| formula | functional | remark | predicted Tauc bandgap Eg [eV] |
|---|---|---|---|
| non-crystalline Ge0.65Sn0.2Nb0.12Al0.03O2.04 | ML-r²SCAN with HSE06's shift | a learned potential made the glass; this method failed a lab check | 4.25 |